Estimates from a network trained on simulations (not calculations)

## Mg₂CoSi₃Rh (C2/m)
ML-DFT (r2SCAN) results
plasma frequency: 3.78 eV

## BaRhOF₄ (Pbcm)
ML-DFT (r2SCAN) results
plasma frequency: 0.63 eV

## Ga₆Zr₂Ti (P4₂/mnm)
ML-DFT (r2SCAN) results
plasma frequency: 3.72 eV

## W₅Mo₄Cr (P4/mmm)
ML-DFT (r2SCAN) results
plasma frequency: 6.25 eV